Rough figures, taken from calculations and perturbed at random

According to approximate HSE06, the B_Si-H_i pair in orthorhombic Si2N2O has a binding energy for E_F pinned at the valence band's top of 0.05 eV.

According to approximate HSE06, the nearest-neighbour pair of an extra Ga atom between lattice sites and the Cd-on-Ga substitution in alpha-GaN has a pair binding energy (Cd_Ga(-1) + Ga_i(+1) → Cd_Ga–Ga_i(0)) of 0.86 eV.

According to approximate HSE06, a complex of W occupying one In site and an interstitial H atom at nearest-neighbour separation in c-In2O3 has a pair binding energy at total charge +3 of -0.21 eV.

At the approximate HSE06 level, Li on the Zn site paired with Mg on the Zn site in crystalline InGaZnO4, with Ga and Zn ordered in rows shows a binding energy of the pair in charge state +1 of 0.01 eV.

At the approximate HSE06 level, the O_i defect directly beside Al substituting for La in hexagonal La2O3 shows a binding energy (positive if they attract) (between neutral defects) of 0.21 eV.

At the approximate HSE06 level, F on S's site next to Ta on Mo's site in 2H-MoS2 shows a binding energy of the neutral pair of 1.21 eV.

At the approximate HSE06 level, carbon substituting for aluminum next to zirconium on the aluminum site in α-Al2O3 (remark: C_Al–Zr_Al(-2) has rearranged away from the named sites; the host may rearrange around C_Al–Zr_Al(-2); the host may rearrange around C_Al(-3)) shows a binding energy (positive if they attract) (C_Al(-3) + Zr_Al(+1) → C_Al–Zr_Al(-2)) of 2.19 eV.

At the approximate HSE06 level, the nearest-neighbour pair of an empty P lattice site and the Sn_In substitutional defect in zinc-blende InP shows a reaction energy gain for Sn_In(+1) + v_P(+1) → Sn_In–v_P(+2) of 0.34 eV.